Y3GaO6 (R-3, no. 148) / ML-r2SCAN / electron mass (in the ab plane) 0.53 m_e